ML estimates:

Q: What does ML-r²SCAN+rVV10 give for I3S4F (001) (P-1)?
A: The E_vac − E_VBM is 5.9 eV.

Task: estimate the ML-r²SCAN+rVV10 result for the (100) surface of Mg4MnTe4S (I-4).
Answer: E_vac − E_VBM 5.8 eV

Task: estimate the ML-DFT-r2SCAN result for copper aluminium ditelluride (001) (P-4m2).
Answer: E_vac − E_VBM 4.8 eV

Task: estimate the ML-r²SCAN+rVV10 result for MgBe2S3 (116) (I-4m2).
Answer: E_vac − E_VBM 6.5 eV